# Values estimated by a neural network for materials that may not exist

Calculations on Mo12NbO48SbZr4 [P3] with ML-r2SCAN+rVV10 yield a hole effective mass of 13.0 m_0.
With ML-r2SCAN+rVV10, without spin-orbit coupling, averaged at 300 K, over all directions, we obtain for CrHo3O6 [R-3] an average hole effective mass of 7.3 m_0.